GaSb with an a-Ga0.7Al0.3O0.91N0.39 overlayer by ML-r2SCAN with hybrid band edges (remark: a learned potential made the glass; this method failed a lab check) -> electron barrier 0.4 eV
amorphous Mg0.5Zn0.5O0.73N0.18 on GaN by ML-r2SCAN with hybrid band edges (remark: a learned potential made the glass; this method failed a lab check) -> electron barrier -0.3 eV
ML MoS2 with an a-Hf0.6La0.4O1.8 overlayer by ML-r2SCAN with hybrid band edges (remark: a learned potential made the glass; this method failed a lab check) -> electron barrier 3.3 eV
GaN with an a-CaNiO2 overlayer by ML-r2SCAN with hybrid band edges (remark: a learned potential made the glass; this method failed a lab check) -> electron barrier 1.1 eV
Si with an a-Nb0.6Ga0.4O2.1 overlayer by ML-r2SCAN with hybrid band edges (remark: a learned potential made the glass; this method failed a lab check) -> electron barrier 0.4 eV
InP with an a-Er0.5Mg0.5O0.91N0.23 overlayer by ML-r2SCAN with hybrid band edges (remark: a learned potential made the glass; this method failed a lab check; 4f levels left out) -> electron barrier 1.9 eV
GaN with an a-Nd0.6Y0.4O1.09N0.27 overlayer by ML-r2SCAN with hybrid band edges (remark: a learned potential made the glass; this method failed a lab check; 4f levels left out) -> electron barrier 0.9 eV
amorphous Al2Be2O5 on Ga2AsP by ML-r2SCAN with hybrid band edges (remark: a learned potential made the glass; this method failed a lab check) -> electron barrier 2.4 eV
amorphous Si0.8In0.2O1.9 on InP by ML-r2SCAN with hybrid band edges (remark: a learned potential made the glass; this method failed a lab check) -> electron barrier 2.5 eV
InGaAs2 with an a-Zr0.9La0.1O1.19N0.51 overlayer by ML-r2SCAN with hybrid band edges (remark: a learned potential made the glass; this method failed a lab check) -> electron barrier 1.8 eV
Si with an a-Si0.9Y0.1O1.95 overlayer by ML-r2SCAN with hybrid band edges (remark: a learned potential made the glass; this method failed a lab check) -> electron barrier 2.9 eV
amorphous CaO on Si3Ge by ML-r2SCAN with hybrid band edges (remark: a learned potential made the glass; this method failed a lab check) -> electron barrier 1.3 eV